Estimated by a model fitted to DFT

ML-HSE06 run on ferroelectric orthorhombic HfO2, Ca on Hf's site next to Ca on Hf's site finished: binding energy in the neutral charge state = 0.72 eV
estimated HSE06 run on 4H-SiC (P63mc), O replacing a Si atom paired with an extra, interstitial F atom (remark: shallow levels aren't counted) finished: position of the +1/0 level above the VBM = 1.76 eV